crystal, space group, case, method, remark, transition level ε(0/-) measured from the VBM [eV]
K12Rb2Se7, P-6, Sr atom occupying a Rb lattice site (Sr_{Rb}), ML-r²SCAN+rVV10 with HSE06 band edges, further charges may be stable, 3.2
GeSSe2Tl2, C2/m, S on the Se site (S_{Se}), ML-HSE06, further charges may be stable, 1.7